Cr2WO4Cl4 (I41/amd) / ML-r2SCAN+U / hole mass: 7.6 m_e
amorphous W–As–Te (51 at.% W, 19 at.% As and 30 at.% Te) / ML-r2SCAN+rVV10 (remark: a learned potential made the glass) / Young's modulus: 67 GPa